ML-r2SCAN+rVV10 predicts that the Y (101̄0)/single-layer WS₂ junction has an unrelaxed work of separation W_sep of 1.78 J/m2.